A fitted model's guesses for materials that may not exist.

Calculations on a neutral O vacancy in CsInSiO4 [Pnma] (O-rich) with ML-r2SCAN yield a defect formation energy of 4.9 eV.
With ML-r2SCAN, we obtain for the ScH2/H-terminated diamond(111) metal-semiconductor junction an interface energy of 0.2 J/m².
Calculations on P3_121 GeO2(10-11) covered by Pnma Pt3Ge2(001) with ML-r2SCAN+rVV10 with HSE06 band edges (remark: this method failed a lab check) yield an electron barrier of 1.6 eV.
With ML-r2SCAN, we obtain for CuY2P2O [C2/m] (remark: without LO-TO splitting) a top optical phonon of 489 cm-1.
With ML-r2SCANh, we obtain for Ni9O14 [Imm2] an electronic permittivity of 7.5.
With ML-r2SCAN, we obtain for a-Al2O3 covered by Lu3W (remark: a learned potential made the glass) a unrelaxed work of separation of 3.8 J/m².
With ML-r2SCAN, we obtain for WIr on InAlP2(001) an interface energy of 0.9 J/m².
With ML-r2SCAN+U, we obtain for SnAl16Ni7O32 [Cm] an energy of formation of -2.7 eV/atom.
With ML-r2SCAN with HSE06 band edges, we obtain for VSi2 on AlGaN2(000-1) (remark: this method failed a lab check) an electron barrier of 0.8 eV.
With ML-r2SCAN+rVV10, we obtain for a two-layer CoS slab (remark: this method failed a lab check) a work of separation of 0.41 J/m².
With ML-r2SCAN, we obtain for Ni3YGeB [P6/mmm] a shear modulus of 70 GPa.
Calculations on the InxGa1−xAs (x = 0.25)–In0.0625Ga0.9375As0.9375P0.0625 heterointerface on AlSb(110) with ML-HSE06+SOC (remark: this method failed a lab check) yield an electron barrier from the first layer into the second of 0.1 eV.
With ML-r2SCAN, we obtain for a neutral vacancy on the Ca sublattice in Ca2Ba3Si2N6 [C2/c] (Ca-rich conditions) a defect formation energy of 5.1 eV.
Calculations on NiB on GaP(001) with ML-r2SCAN yield an interface energy of 1.0 J/m².
With ML-r2SCAN, we obtain for the mercury–lithium anti-site defect pair in Hg2Er3Li [Cmmm] (charge: 0) an energy to exchange two nearby atoms of 0.0 eV.
With ML-r2SCAN, we obtain for crystalline Co3Nb on amorphous HfO2 (remark: a learned potential made the glass; this method failed a lab check) an effective work function of 4.2 eV.
Calculations on RhBaNaH6 [F-43m] with ML-evGW0 yield an estimated band gap of 5.4 eV.
With ML-r2SCAN, we obtain for a neutral vacancy on the Ca sublattice in Sn2Ca5P6 [C2/m] (Ca-rich conditions) a defect formation energy of 4.2 eV.
With ML-r2SCAN+rVV10 with HSE06 band edges, we obtain for Imma Ca3GeO(121) covered by Fm-3m Pt(110) (remark: this method failed a lab check) an electron barrier of 0.8 eV.
With ML-r2SCAN, we obtain for the (011) surface of Ca4InSnN2 [Amm2] an adsorption energy of OOH by r2SCAN of 1.8 eV.
Calculations on a vacancy on the H sublattice in CsSbH2F8 [P-1] with ML-HSE06 (remark: further charges may be stable) yield a transition level above valence band (+1/0) of 1.4 eV.
Calculations on AsIrSiS6 [I-42d] with ML-HSE06 yield an estimated band gap of 1.8 eV.
Calculations on a-SiO2/(Hg,Ba)Ox/a-HfO2 (Hg:Ba = 75:25 in the interlayer) with ML-r2SCAN (remark: a learned potential made the glass; this method failed a lab check; the HfO2 is largely crystalline) yield a threshold shift of -0.99 V.
With ML-r2SCAN+rVV10 with HSE06 band edges, we obtain for F-43m AlP(100) covered by P4/mmm TiAl(110) (remark: this method failed a lab check) an electron barrier of 0.9 eV.
Calculations on the a-Ge0.9Si0.1O2/InGaAs2 interface with ML-r2SCAN with hybrid band edges, after melting in r2SCAN (remark: this method failed a lab check) yield an electron barrier of 1.9 eV.
Calculations on TlLi3Se2F2 (001) [P-4m2] with ML-r2SCAN+rVV10 yield a surface energy of 0.5 J/m2.
With ML-r2SCAN with hybrid band edges, we obtain for the a-Al0.7Hf0.3O1.41N0.16/4H-SiC interface (remark: a learned potential made the glass; this method failed a lab check) an electron barrier of 0.9 eV.
Calculations on Ti2Ca2SrO7 [I4/mmm] with ML-r2SCAN (remark: without LO-TO splitting) yield a top optical phonon of 724 cm-1.
Calculations on Hf2Sc4LuCsN8 [R-3m] with ML-r2SCAN yield an estimated band gap of 0.7 eV.
Calculations on Ag3SbTe4 [I-42m] with ML-r2SCAN yield a bulk modulus of 41 GPa.
With ML-r2SCAN, we obtain for the (102) surface of NaSrHfSbO6 [P4/nmm] a surface energy of 1.5 J/m2.
Calculations on Ca3H2F4 [R-3] with ML-PBE0 yield an electronic permittivity of 2.4.